Calculated results with some random noise added

alpha-alumina (space group R$\bar{3}$c), Hf substituting for Al complexed with Mg substituting for Al by approximate hybrid DFT (HSE06) -> binding energy (positive if they attract) (Hf_Al(+1) + Mg_Al(0) → Hf_Al–Mg_Al(+1)) 0.44 eV
HfZrO4 (space group Pc), Y on Zr's site next to Y on Zr's site, an ordered alloy by approximate hybrid DFT (HSE06) -> binding energy (positive if they attract) (Y_Zr(-1) + Y_Zr(-1) → Y_Zr–Y_Zr(-2)) -0.01 eV
α-gallium nitride, F in an interstitial position complexed with H in an interstitial position by approximate hybrid DFT (HSE06) (remark: F_i–H_i can rearrange into a lower defect; F_i can rearrange into a lower defect) -> binding energy (positive if they attract) (F_i(-1) + H_i(+1) → F_i–H_i(0)) 1.52 eV
zinc-blende cadmium telluride (space group F$\bar{4}$3m), As substituting for Te complexed with H in an interstitial position by approximate hybrid DFT (HSE06) -> binding energy (positive if they attract) (As_Te(-1) + H_i(+1) → As_Te–H_i(0)) 1.19 eV
α-quartz germanium dioxide (space group P3$_1$21), Si substituting for Ge complexed with a Ge vacancy by approximate hybrid DFT (HSE06) (remark: Si_Ge–v_Ge(-4) may not be converged; Si_Ge–v_Ge can rearrange into a lower defect; v_Ge(-4) may not be converged; v_Ge can rearrange into a lower defect) -> binding energy (positive if they attract) (Fermi level at the conduction band's bottom) -0.37 eV
wurtzite AlN (space group P63mc), Hf on Al's site next to Zn on Al's site by approximate hybrid DFT (HSE06) -> binding energy (positive if they attract) (Hf_Al(+1) + Zn_Al(0) → Hf_Al–Zn_Al(+1)) 0.24 eV
2H-tungsten disulfide (space group P6$_3$/mmc), C substituting for S complexed with H in an interstitial position by approximate hybrid DFT (HSE06) -> binding energy (positive if they attract) (between neutral defects) 4.13 eV
4H-SiC (space group P63mc), Ga on Si's site next to Si on C's site by approximate hybrid DFT (HSE06) (remark: Ga_Si–Si_C can rearrange into a lower defect) -> binding energy (positive if they attract) (Ga_Si(-1) + Si_C(0) → Ga_Si–Si_C(-1)) -0.09 eV
zircon-type hafnium silicate, Al substituting for Si complexed with Ti substituting for Hf by approximate hybrid DFT (HSE06) -> binding energy (positive if they attract) (Al_Si(+1) + Ti_Hf(0) → Al_Si–Ti_Hf(+1)) 0.35 eV
zinc-blende aluminum arsenide (space group F$\bar{4}$3m), O substituting for As complexed with an As vacancy by approximate hybrid DFT (HSE06) (remark: the host may rearrange around O_As–v_As(-1); O_As–v_As can rearrange into a lower defect) -> binding energy (positive if they attract) (O_As(0) + v_As(-1) → O_As–v_As(-1)) 0.85 eV
InGaZnO4 (space group P2/m), Si on Ga's site next to Si on Ga's site, an ordered alloy by approximate hybrid DFT (HSE06) -> binding energy (positive if they attract) (Si_Ga(+1) + Si_Ga(+1) → Si_Ga–Si_Ga(+2)) 0.36 eV
β-Ga2O3 (space group C2/m), Ca on Ga's site next to Zn on Ga's site by approximate hybrid DFT (HSE06) (remark: the host may rearrange around Ca_Ga–Zn_Ga(+1)) -> binding energy (positive if they attract) (Ca_Ga(0) + Zn_Ga(+1) → Ca_Ga–Zn_Ga(+1)) 0.21 eV
polar orthorhombic hafnium oxide (space group Pca2$_1$), C substituting for O complexed with an O vacancy by approximate hybrid DFT (HSE06) -> binding energy (positive if they attract) (C_O(-2) + v_O(0) → C_O–v_O(-2)) 0.39 eV
wurtzite zinc oxide, Li substituting for Zn complexed with S substituting for O by approximate hybrid DFT (HSE06) (remark: Li_Zn–S_O(+5) can rearrange into a lower defect; Li_Zn–S_O(+5) may not be converged; a level of Li_Zn(0) may be missing; Li_Zn probably holds its hole too weakly here; the host may rearrange around S_O(+2)) -> binding energy (positive if they attract) (Li_Zn(0) + S_O(+2) + 3 h⁺ → Li_Zn–S_O(+5)) 3 eV
rhombohedral lanthanum aluminate (space group R$\bar{3}$c), Sr substituting for La complexed with Sr substituting for La by approximate hybrid DFT (HSE06) (remark: the host may rearrange around Sr_La–Sr_La(+1)) -> binding energy (positive if they attract) (Fermi level at the valence band's top) 0.37 eV
zinc-blende indium phosphide, N substituting for P complexed with O substituting for P by approximate hybrid DFT (HSE06) -> binding energy (positive if they attract) (N_P(0) + O_P(0) → N_P–O_P(0)) 0.36 eV